Formula & Space group & Case & Theory & Remark & Result \\
\hline
rhombohedral Pd$_{4}$In$_{3}$ & No. 148 & - & ML-r2SCAN & - & bare plasma frequency ω$_{pl}$ 5.56 eV \\
YSc4Bi3O11 & P222 & - & ML-r2SCAN & - & Tr(κ$_{L}$)/3 of the isotopically pure material at room temperature (BTE, r2SCAN functional) 2.19 W m⁻¹ K⁻¹ \\
rhombohedral Li$_{3}$TaSe$_{3}$S & No. 160 & - & ML-r2SCAN+rVV10 & - & electron effective mass m* 1.89 mₑ \\
tetragonal Rh$_{2}$Mg$_{2}$Pt & No. 139 & - & ML-r2SCAN & - & shear elastic modulus 71 GPa \\
a-TiBP (atomic ratio Ti:B:P = 61:25:14) & - & - & ML-r2SCAN & a learned potential made the glass; the modulus is about 15% above a fully relaxed glass's & modulus of elasticity in tension 176 GPa \\
orthorhombic BaMo$_{2}$SnS$_{6}$ & No. 26 & - & ML-r2SCAN+rVV10 & - & shear elastic modulus 29.2 GPa \\
RhTe2 & Pnnm & - & ML-r2SCAN, quasi-harmonic to first order & - & α$_{V}$/3 at room temperature (r2SCAN) 11.0 ppm/°C \\
monoclinic TlHf$_{6}$N$_{3}$ & No. 11 & (100) surface & ML-PBEsol & - & surface energy σ 1.50 J/m^2 \\
monoclinic ordered K$_{1.5}$Li$_{0.5}$PaS$_{3}$ & No. 12 & (100) surface & ML-r2SCAN+rVV10 & - & surface energy σ 0.50 J/m^2 \\
rhombohedral ordered CdSe$_{0.2}$S$_{0.8}$ & No. 160 & neutral cadmium-site vacancy, Cd-rich & ML-r2SCAN+rVV10 & - & ΔE$_{f}$ 3.52 eV \\
PdNbAl3 & I4mm & - & ML-r2SCAN & - & shear elastic modulus 73 GPa \\
erbium stannate pyrochlore & - & Er and Sn on each other's sites, charge: 0 & ML-r2SCAN & - & defect formation energy E$_{form}$ of a closely spaced antisite pair 2.83 eV \\